# Values estimated by a neural network for real and hypothetical materials (not first-principles results)

crystal; symmetry; case; functional; remark; result
delafossite PtCoO2(01-12) on a cubic zinc aluminate (100) substrate; -; -; ML-r²SCAN+rVV10; this method failed a lab check; work of separation 1.83 J/m²
tetragonal Ba7CaZr2Nb14C8O24; I4/mmm; -; ML-HSE06; -; predicted band gap 0.00 eV
monoclinic Cu3Mn3O8; C2/m; neutral O vacancy, in the oxygen-rich limit; ML-r2SCAN; -; formation energy 2.87 eV
tetragonal Ca2Pt4Al3Sn; P-4m2; -; ML-r2SCAN; -; formation energy -1.02 eV per atom
LaAlO3/La0.5Y0.5AlO3 on Ba0.5Sr0.5Zr0.25Ge0.75O3(001); -; -; an ML model of a dielectric-dependent hybrid with spin–orbit coupling; this method failed a lab check; hole barrier from the first layer into the second 0.22 eV
rhombohedral YSbS3; R3m; -; ML-r²SCAN+rVV10; without LO-TO splitting; highest zone-center phonon frequency 297 cm⁻¹
1L α-In2Se3 (tetrahedral indium down) supported on PtTe; -; -; ML-r²SCAN+rVV10; -; unrelaxed work of separation 0.30 J/m²
melt-quenched amorphous Si0.89Sc0.11O0.2N1.16; -; -; ML-r²SCAN with HSE06's shift; "a learned potential made the glass; this method failed a lab check"; predicted Tauc gap 4.19 eV
NaSc(BH4)4; Ccc2; -; ML-r2SCAN; -; hole mass 4.1 m_e
cubic Mg3N2; -; Al at the Mg position; ML-r²SCAN with HSE06 band edges; further charges may be stable; transition level above valence band (+1/0) 2.69 eV
rhombohedral Sr3P2O8(0001) on a B1 magnesium oxide (100) substrate; -; -; ML-r²SCAN+rVV10; this method failed a lab check; work of separation 0.49 J/m²
melt-quenched amorphous HfO2-La2O3 (31.6 mol% La2O3, balance HfO2); -; -; ML-r2SCAN; a learned potential made the glass; static dielectric constant 22.3
monoclinic LuNbO4; C2/c; Ti at the Nb position; ML-HSE06; further charges may be stable; transition level above valence band (0/-1) 0.92 eV
tetragonal Ti2Ir3In; P4/mmm; -; ML-r2SCAN; -; formation energy -0.75 eV per atom
monolayer MoSSe (Se side down) on Fe(100); -; -; ML-r²SCAN+rVV10; -; unrelaxed work of separation 1.15 J/m²
GeS2; I-42d; Zn on S's site; ML-r²SCAN with HSE06 band edges; further charges may be stable; transition level above valence band (+1/0) 1.47 eV